Values estimated by a neural network for possibly hypothetical materials (not first-principles results).

Ba$_2$GaO$_3$ (C2/m), (001) surface plane, from the bulk band edges
functional: ML-DFT-HSE06
valence band maximum below the vacuum level: 3.18 eV

Ag$_2$ZnCoF$_6$ (P2$_1$/c), (10-2) surface plane, from the bulk band edges
functional: ML-DFT-HSE06
valence band maximum below the vacuum level: 7.17 eV

Sc8MoW7N24 (P-1), (001) surface, from the bulk band edges
functional: ML-DFT-HSE06
valence band maximum below the vacuum level: 6.32 eV

K3InSe3 (P21/c), (10-1) surface, from the bulk band edges
functional: ML-r2SCAN+rVV10
valence band maximum below the vacuum level: 4.16 eV

Rb$_2$Mn(SO$_4$)F$_3$ (P2$_1$/c), (001) surface plane, from the bulk band edges
functional: ML-r2SCAN+U
valence band maximum below the vacuum level: 5.68 eV

Ca$_2$As$_2$O$_7$ (calcium pyroarsenate) (C2/c), (100) surface plane, from the bulk band edges
functional: ML-DFT-HSE06
valence band maximum below the vacuum level: 8.20 eV

Li2MgSe2 (P-3m1), (0001) surface, from the bulk band edges
functional: ML-DFT-r2SCAN
valence band maximum below the vacuum level: 4.37 eV

K$_2$PdC$_2$ (P-3m1), (21-30) surface plane, from the bulk band edges
functional: ML-DFT-r2SCAN
valence band maximum below the vacuum level: 3.12 eV

Fe$_4$Sb$_2$O$_9$ (P321), (10-10) surface plane, from the bulk band edges
functional: ML-r2SCAN+U
valence band maximum below the vacuum level: 6.16 eV

BaSb$_2$O$_6$ (barium antimonate) (P-31m), (10-10) surface plane, from the bulk band edges
functional: ML-DFT-HSE06
valence band maximum below the vacuum level: 7.95 eV

Ra$_4$TeO$_7$ (F-43m), (110) surface plane, from the bulk band edges
functional: ML-DFT-HSE06
valence band maximum below the vacuum level: 4.23 eV

AlIr$_3$VS$_8$ (P1), (110) surface plane, from the bulk band edges
functional: ML-DFT-HSE06
valence band maximum below the vacuum level: 5.96 eV

Gd2Zn2O5 (Pca21), (100) surface, from the bulk band edges
functional: ML-DFT-r2SCAN
valence band maximum below the vacuum level: 5.12 eV

ThO2 (Fm-3m), (111) surface, from the bulk band edges
functional: ML-DFT-HSE06
valence band maximum below the vacuum level: 7.01 eV

chalcopyrite Al$_{0.5}$Ga$_{0.5}$P, (102) surface plane, from the bulk band edges
functional: ML-DFT-r2SCAN
valence band maximum below the vacuum level: 5.73 eV

Sr2Co(AsO4)2 (P21/c), (010) surface, from the bulk band edges
functional: ML-r2SCAN+U
valence band maximum below the vacuum level: 6.21 eV

SrBe(PO$_4$)F (Cc), (010) surface plane, from the bulk band edges
functional: ML-DFT-HSE06
valence band maximum below the vacuum level: 8.75 eV

PbSnMoO6 (P3), (0001) surface, from the bulk band edges
functional: ML-r2SCAN+U
valence band maximum below the vacuum level: 5.50 eV

CuFeO(PO4) (Pnma), (001) surface, from the bulk band edges
functional: ML-DFT-HSE06
valence band maximum below the vacuum level: 7.67 eV

BaGd$_2$PdO$_5$ (P4/mbm), (110) surface plane, from the bulk band edges
functional: ML-DFT-HSE06
valence band maximum below the vacuum level: 4.08 eV

CdSeO$_4$ (cadmium selenate) (Cmcm), (112) surface plane, from the bulk band edges
functional: ML-DFT-r2SCAN
valence band maximum below the vacuum level: 8.26 eV

BaLaAgSe2Te (Cmcm), (001) surface, from the bulk band edges
functional: ML-DFT-HSE06
valence band maximum below the vacuum level: 5.07 eV

CuNi(CN)4 (Cmcm), (010) surface, from the bulk band edges
functional: ML-DFT-HSE06
valence band maximum below the vacuum level: 8.16 eV

NbVO$_5$ (P4/n), (001) surface plane, from the bulk band edges
functional: ML-DFT-r2SCAN
valence band maximum below the vacuum level: 8.90 eV

BaAgPuS3 (Cmcm), (112) surface, from the bulk band edges
functional: ML-r2SCAN+rVV10
valence band maximum below the vacuum level: 4.07 eV

Ca$_3$Fe$_2$N$_4$ (Imm2), (001) surface plane, from the bulk band edges
functional: ML-DFT-HSE06
valence band maximum below the vacuum level: 2.57 eV

Bi$_3$GaTe$_6$ (Cmc2$_1$), (110) surface plane, from the bulk band edges
functional: ML-DFT-HSE06
valence band maximum below the vacuum level: 5.21 eV

Sr$_2$CoVO$_6$ (P-1), (1-10) surface plane, from the bulk band edges
functional: ML-r2SCAN+U
valence band maximum below the vacuum level: 6.09 eV

(0001) trigonal YbCrTeO₆ surface (P-31c, trigonal), from the bulk band edges
functional: ML-DFT-r2SCAN
valence band maximum below the vacuum level: 6.08 eV

Co$_3$Cr$_4$(AsO$_4$)$_6$ (P-1), (010) surface plane, from the bulk band edges
functional: ML-r2SCAN+U
valence band maximum below the vacuum level: 6.77 eV

CuIn$_2$AsTe$_2$ (I-4m2), (001) surface plane, from the bulk band edges
functional: ML-DFT-HSE06
valence band maximum below the vacuum level: 5.03 eV

NbAl$_2$SbO$_8$ (Cmmm), (010) surface plane, from the bulk band edges
functional: ML-DFT-HSE06
valence band maximum below the vacuum level: 8.57 eV